Calculated results with some random noise added

monoclinic HfO2 [P21/c], 1NN complex of Sr occupying one Hf site with the In-on-Hf substitution | approximate HSE06 (remark: the host may rearrange around In_Hf–Sr_Hf(0); the host may rearrange around Sr_Hf(0)) | binding energy in the neutral charge state: 1.07 eV